Estimates, from a fitted model

# ML-estimated average volume per atom [Å³]; ML-estimated formation enthalpy [eV/atom]
K7Mn12Sb12 = 28.4 -0.36
Na3Cr3NdO12 = 14.46 -2.19
Eu2Tl4Pd3 = 23.3 -0.54
Dy1.42La0.58Zr2O7 = 13.51 -3.85
LiZr2FeF11 = 13.66 -3.57
Sc5Ge6Ni4 = 16.15 -0.84
EuRh3Si = 16.06 -0.79
ErNd2Ge3 = 23.7 -0.94
LaTlMoNiO6 = 13.78 -2.20
MnZn2SiH2Se6 = 21.9 -0.63
La3Zn3Ge2TaO14 = 13.55 -2.75
SrYLiTe3 = 30.4 -1.63
Ge2PSe2 = 24.3 -0.30
Na3HoFe4O12 (space group Im-3) = 10.45 -1.86
Rb2Hg6Te7 = 34.8 -0.41
Y2Mn1.6Co0.4O7 = 11.16 -2.85
Ba2MgN2 (space group I4/mmm) = 22.5 -0.69
Sr2Co12P7 = 12.75 -0.68
CoP2H11C3FO8 = 9.09 -1.15
SrSb2O3(PO4)2 = 13.18 -2.32
Ba2BeSb2 = 33.9 -0.88
Al0.42Ga0.58As (space group F-43m) = 22.6 -0.50
EuB9O18 = 11.37 -2.60
H10AlSN2F5 = 8.82 -1.40